Surrogate-model predictions

[surrogate r²SCAN+rVV10] orthorhombic YGe3(001)/hexagonal Cd(0001) interface: ideal work of separation = 1.2 J/m2
[surrogate r²SCAN+rVV10] hexagonal Mg(10-11)/orthorhombic ScGe2(001) interface: ideal work of separation = 1.9 J/m2